According to ML-r2SCAN+rVV10, S₂SnTeY₃ (Cmcm) has a longitudinal elastic wave velocity (vl) of 4.65 km s⁻¹. At the ML-HSE06 level, In6ReTcO16 (P1) shows a net magnetization of 0.009 T.